ML estimates for real and hypothetical materials (not simulated directly).

ML-HSE06 hybrid DFT run on Tl6HgSe4 in P63mc, (10-10) surface, from the bulk band edges finished: ionization potential (IP) = 4.3 eV
ML-r2SCAN meta-GGA run on TlBeScS₃ (thallium beryllium scandium sulfide) in Cmcm, #63, (130) slab, from the bulk band edges finished: ionization potential (IP) = 5.4 eV
ML-HSE06 hybrid DFT run on Y₂Cu(SO₄)₂(WO₃)₂(010) surface in P-1, #2, from the bulk band edges finished: ionization potential (IP) = 7.3 eV
ML-r2SCAN meta-GGA run on AgMg₂AlS₄ (silver magnesium aluminum sulfide) in I-42m, #121, (101) slab, from the bulk band edges finished: ionization potential (IP) = 6.2 eV
ML-HSE06 hybrid DFT run on MgGeAsP(001) surface in I2₁2₁2₁, #24, from the bulk band edges finished: ionization potential (IP) = 5.6 eV
ML-HSE06 hybrid DFT run on InMo₃Se₆ (indium molybdenum selenide) in P-62m, #189, (11-20) slab, from the bulk band edges finished: ionization potential (IP) = 5.2 eV
ML-HSE06 hybrid DFT run on BaZn₆O(PO₄)₄(11-20) surface in R-3m, #166, from the bulk band edges finished: ionization potential (IP) = 7.5 eV
ML-r2SCAN meta-GGA run on Sr2ZnWO6 in I4/m, (100) surface, from the bulk band edges finished: ionization potential (IP) = 6.6 eV
ML-r2SCAN meta-GGA run on Mg₆HfO₈ (magnesium hafnium oxide) in Fm-3m, #225, (111) slab, from the bulk band edges finished: ionization potential (IP) = 4.9 eV
ML-r2SCAN+U run on Ni5FeO4(BO3)2 in Pmc21, (100) surface, from the bulk band edges finished: ionization potential (IP) = 5.9 eV
ML-r2SCAN meta-GGA run on CuMg2InS4 in I-42m, (001) surface, from the bulk band edges finished: ionization potential (IP) = 5.7 eV
ML-r2SCAN+U run on MnGaSbO₆(100) surface in P4₂nm, #102, from the bulk band edges finished: ionization potential (IP) = 8.2 eV
ML-HSE06 hybrid DFT run on C5H5NIBr in P-1, (01-2) surface, from the bulk band edges finished: ionization potential (IP) = 6.2 eV
ML-HSE06 hybrid DFT run on Ag2VO2(AsO4) in P-1, (001) surface, from the bulk band edges finished: ionization potential (IP) = 7.6 eV
ML-r2SCAN meta-GGA run on Zn₃Bi₃B₄As₃O₉(101) surface in P4/nmm, #129, from the bulk band edges finished: ionization potential (IP) = 4.8 eV
ML-r2SCAN meta-GGA run on RaIrCl₆ (radium iridium chloride) in Fm-3m, #225, (100) slab, from the bulk band edges finished: ionization potential (IP) = 6.6 eV
ML-r2SCAN meta-GGA run on CdIn₄P₄S(11-20) surface in R3m, #160, from the bulk band edges finished: ionization potential (IP) = 5.4 eV
ML-r2SCAN+U run on double perovskite Sr₂CoMoO₆(001) surface in I4/m, #87, from the bulk band edges finished: ionization potential (IP) = 3.7 eV
ML-HSE06 hybrid DFT run on PbNb2O6F2 in P-3, (01-12) surface, from the bulk band edges finished: ionization potential (IP) = 9.4 eV
ML-r2SCAN meta-GGA run on silicon pyrophosphate(30-2) surface in C2, #5, from the bulk band edges finished: ionization potential (IP) = 10.7 eV
ML-HSE06 hybrid DFT run on K₂ZnSiO₄(110) surface in I-4, #82, from the bulk band edges finished: ionization potential (IP) = 5.7 eV
ML-r2SCAN meta-GGA run on BiGaO₄ (bismuth gallium oxide) in P2/c, #13, (110) slab, from the bulk band edges finished: ionization potential (IP) = 7.9 eV
ML-r2SCAN meta-GGA run on Rb₂ScInO₄ (rubidium scandium indium oxide) in P-3m1, #164, (11-20) slab, from the bulk band edges finished: ionization potential (IP) = 4.1 eV
ML-HSE06 hybrid DFT run on CaHgAs₂O₇(001) surface in P-1, #2, from the bulk band edges finished: ionization potential (IP) = 8.2 eV